Estimated by a model fitted to DFT

Calculations on S on O's site next to interstitial Li in theta-Al2O3 (space group C2/m) with estimated DFT-HSE06 (remark: shallow levels aren't counted) yield a transition level above valence band (+3/+2) of 0.74 eV.
With surrogate DFT-HSE06, we obtain for an oxygen self-interstitial paired with a tellurium dopant on an oxygen site in c-In₂O₃ (remark: shallow levels aren't counted) a transition level above valence band (+2/0) of 1.8 eV.
Calculations on an oxygen-site vacancy paired with a niobium dopant on a silicon site in alpha-quartz SiO₂ (space group P3₂21, No. 154) with surrogate DFT-HSE06 (remark: shallow levels aren't counted) yield a transition level above valence band (+1/0) of 4.33 eV.
With ML-predicted DFT-HSE06, we obtain for an oxygen self-interstitial paired with a magnesium dopant on a zirconium site in m-ZrO₂ (remark: shallow levels aren't counted) a transition level above valence band (-2/-4) of 2.93 eV.
With estimated DFT-HSE06, we obtain for Ni on Hf's site next to Si on Hf's site in monoclinic HfO2 (space group P21/c) (remark: shallow levels aren't counted) a transition level above valence band (-4/-5) of 5.61 eV.
Calculations on a carbon self-interstitial paired with an indium dopant on a carbon site in 4H-SiC with surrogate DFT-HSE06 (remark: shallow levels aren't counted) yield a transition level above valence band (+3/+2) of 0.54 eV.
Calculations on Cu on Hf's site next to Lu on Zr's site in HfZrO4 (space group Pc) (an ordered alloy) with ML-DFT-HSE06 (remark: shallow levels aren't counted) yield a transition level above valence band (+1/0) of 0.6 eV.
Calculations on a monovacancy paired with a substitutional boron dopant in diamond (C) with surrogate DFT-HSE06 (remark: shallow levels aren't counted) yield a transition level above valence band (-1/-2) of 3.28 eV.